{"formula": "Ta2Mg3N4", "sg": "R-3m", "xc": "ML-DFT (r2SCAN)", "formation energy [eV/atom]": -1.1}
{"formula": "Pd10Sn3Ga15Eu9 (21-30) surface", "sg": "P6/mmm", "xc": "ML-BEEF-vdW, on RPBE's structures", "adsorption energy of H by BEEF-vdW [eV]": -0.3}